Estimates, from a fitted model

For each compound: ML-estimated high-frequency dielectric constant; ML-estimated Young's modulus [GPa]; ML-estimated band gap [electron-volts]; ML-estimated static permittivity; ML-estimated Debye temperature θ_D [K]
SiNi9Fe3S14: 11.7, 110, 0.83, 15.3, 360
Br12 Cd3 Tb2: 3.69, 23, 4.18, 8.9, 140
Sc$_{0.13}$Ga$_{0.87}$N: 5.2, 240, 3.49, 11.1, 590
Y$_{0.1}$Al$_{0.9}$CrF$_6$: 2.16, 110, 4.58, 5.2, 520
Co2 O3 (R$\bar{3}$c): 8.6, 330, 1.64, 12.9, 650
Ru1 S5 V3: 15.8, 130, 0.39, 18.3, 370
S3 Tl2: 7.7, 26, 1.67, 23.8, 140
Bi2 Ge2 S1 Te4: 29.4, 51, 0.44, 138, 170